Estimates for ideal, clean interfaces

When tetragonal TlInTe₂(110) with a tetragonal PbTiO₃(100) overlayer is calculated with surrogate r2SCAN+rVV10, the work of separation W_sep is 0.49 J/m².

When cubic CaO(100) with an orthorhombic FeSe₂(010) overlayer is calculated with surrogate r2SCAN+rVV10, the work of separation W_sep is 0.47 J/m².

We ran surrogate r2SCAN+rVV10 on tetragonal HgI₂(001) with a tetragonal ZrSiS(001) overlayer (remark: this method failed a lab check: work of separation) and found that its work of separation W_sep is 0.24 J/m².

When P6/mmm CoSn(10-10) on Pnma MgB4(001) is calculated with surrogate r2SCAN+rVV10 (remark: this method failed a lab check: work of separation), the work of separation W_sep is 3.23 J/m².

We ran surrogate r2SCAN+rVV10 on tetragonal CuAl₂(110) with a rhombohedral Y₂C(0001) overlayer and found that its work of separation W_sep is 2.51 J/m².

We ran surrogate r2SCAN+rVV10 on cubic Si(100) with a cubic SrHg(110) overlayer (remark: this method failed a lab check: work of separation) and found that its work of separation W_sep is 2.16 J/m².

When tetragonal Mo₅Si₃(101) with a monoclinic Pd₅B₂(100) overlayer is calculated with surrogate r2SCAN+rVV10, the work of separation W_sep is 4.03 J/m².

We ran surrogate r2SCAN+rVV10 on rhombohedral SrUO₄(011̄2) with a cubic CoAl(110) overlayer (remark: this method failed a lab check: work of separation) and found that its work of separation W_sep is 1.45 J/m².

When P63/mmc Ta2GaC(0001) on Fm-3m TiC(100) is calculated with surrogate r2SCAN+rVV10, the work of separation W_sep is 4.29 J/m².

When cubic SrZrO₃(100) with a cubic YB₆(110) overlayer is calculated with surrogate r2SCAN+rVV10 (remark: this method failed a lab check: work of separation), the work of separation W_sep is 2.03 J/m².

We ran surrogate r2SCAN+rVV10 on cubic SrF₂(111) with a hexagonal CuS(0001) overlayer (remark: this method failed a lab check: work of separation) and found that its work of separation W_sep is 0.47 J/m².

We ran surrogate r2SCAN+rVV10 on P63/mmc NiAs(10-11) on I4/m Nb4N5(100) and found that its work of separation W_sep is 2.12 J/m².

We ran surrogate r2SCAN+rVV10 on Pmc21 AlInN2(100) [wurtzite (11-20)] on Fm-3m Rb2Se(110) and found that its work of separation W_sep is 0.72 J/m².

When L12 ScRh₃(111) with a monoclinic MoO₂(010) overlayer is calculated with surrogate r2SCAN+rVV10, the work of separation W_sep is 2.85 J/m².

When Zn(0001) on SiO2(001) (α-cristobalite structure) is calculated with surrogate r2SCAN+rVV10 (remark: this method failed a lab check: a work of adhesion's change between two substrates), the work of separation W_sep is 1.05 J/m².

We ran surrogate r2SCAN+rVV10 on tetragonal Pt₂Si(100) with a cubic Nb₃Sn(100) overlayer and found that its work of separation W_sep is 3.81 J/m².